{"formula": "Sr-Pd-Sn compound SrPdSn₃", "sg": "No. 63", "case": "(100) surface plane", "xc": "ML-PBEsol", "work function φ [eV]": 3.92}